# Estimates from a network trained on simulations for possibly hypothetical materials

Formula	Symmetry	Case	Functional	Remark	Result
BSeH4	Amm2, #38	-	ML-r2SCAN+rVV10	-	shear modulus 5.7 GPa
(010) Na2BaGe surface	Pmmn, #59	-	ML-r²SCAN	-	surface energy 0.39 J/m²
NdFeSi4	R3, #146	-	ML-r²SCAN	-	plasma frequency 1.70 eV
AgInPtS3	P212121	-	ML-HSE06	-	estimated band gap 1.64 eV
(100) Sr2CaMoO6 surface	I4/m, #87	-	ML-r²SCAN	-	ionization energy 5.48 eV
Dy3Ga2Re3Au2	P4/mcc, #124	-	ML-r²SCAN	-	formation energy -0.53 eV per atom
(10-1) C17H16O surface	P2_1, #4	-	ML-r2SCAN+rVV10	-	ionization energy 5.10 eV
(Lu,Ga)Ox-inserted amorphous SiO2/HfO2 (inserted cations: 75% Lu, 25% Ga)	-	-	ML-r²SCAN	a learned potential made the glass; this method failed a lab check; the HfO2 is largely crystalline	threshold shift -0.171 V
BN(110) (F-43m) grown on Ni3S2(10-11) (R32), lattice match 3	-	-	ML-r2SCAN+rVV10	this method failed a lab check	work of separation 0.68 J/m²
glassy aluminum tin germanium gallium oxide (Sn/(Al+Sn+Ge+Ga) = 0.33, Ge/(Al+Sn+Ge+Ga) = 0.15, Ga/(Al+Sn+Ge+Ga) = 0.12)	-	-	ML-r2SCAN+rVV10	a learned potential made the glass	Young's modulus 132 GPa
MgRh4Si6	I-42m	(112) surface	ML-RPBE	-	adsorption energy of N by RPBE -0.25 eV
glassy zinc scandium zirconium oxide (Sc/(Zn+Sc+Zr) = 0.37, Zr/(Zn+Sc+Zr) = 0.15)	-	-	ML-r2SCAN+rVV10	a learned potential made the glass	Young's modulus 115 GPa